ML estimates for materials that may not exist (not simulated directly).

Within ML-r2SCAN, the (111) face of tetragonal Fe₂MoSb (P4/nmm) is found to have an adsorption energy of H by r2SCAN of -0.7 eV.
Within ML-r2SCAN+rVV10, amorphous Nb82Ti18 oxide (remark: a learned potential made the glass) is found to have a density of 4.2 g/cm³.
Within ML-RPBE, the (001) face of tetragonal Li₂Be₄SiP₂ (I4/mmm) is found to have an adsorption energy of CO by RPBE of -0.3 eV.
Within ML-r2SCAN with HSE06 band edges, a film of NiSi₂ on β-Ga₂O₃(100) (remark: this method failed a lab check) is found to have an electron barrier of 0.5 eV.
The point defect N_{Te} in monoclinic AgZnGaTe₃ (Cm) was studied in ML-r2SCAN+rVV10 with HSE06 band edges (remark: further charges may be stable), where its transition level above valence band (0/-1) equals 0.0 eV.
Within ML-r2SCAN+U, monoclinic Ca₂CrO₄ (C2) is found to have a shear modulus of 68 GPa.
Within ML-r2SCAN+rVV10, monoclinic K₂Cu₂PaTe₄ (C2/m) is found to have a hole mass of 2.7 m_e.
Within ML-HSE06, orthorhombic Cs₃AlBr₃F₃ (Fmmm) is found to have a predicted band gap of 5.7 eV.
Within ML-r2SCAN, the (110) surface of Ta3Nb2 (I4/mmm) is found to have a work function of 4.7 eV.
orthorhombic TlCuNpS₃ (Cmcm) was studied in ML-r2SCAN (remark: without LO-TO splitting), where its highest zone-center phonon equals 316 cm-1.
Sr2CaPd8Pt (R-3m) was studied in ML-r2SCAN, where its bulk modulus equals 112 GPa.
Within ML-r2SCAN, amorphous SiO2/HfO2 with an oxide layer of 75% Na and 25% Ge (remark: a learned potential made the glass; this method failed a lab check; the HfO2 is largely crystalline) is found to have a threshold shift of -1.22 V.